Estimated by a model fitted to DFT

Task: estimate the ML-predicted r²SCAN+rVV10 result for Cmc21 Gd3GaO6(110) on Fm-3m SrO(100).
Answer: interfacial work of separation 1.1 J m⁻²

Q: What does ML-predicted r²SCAN+rVV10 give for AlB2-type YSi2(10-11)/TmTl(110)?
A: The interfacial work of separation is 1.81 J m⁻².

Q: What does ML-predicted r²SCAN+rVV10 give for Cu2CdSnS4(001)/rhombohedral LaAlO3(01-12)?
A: The interfacial work of separation is 1.22 J m⁻².

Q: What does ML-predicted r²SCAN+rVV10 give for TaB2(0001)/cubic ZrO2(111) (remark: this method failed a lab check: work of separation)?
A: The interfacial work of separation is 2.01 J m⁻².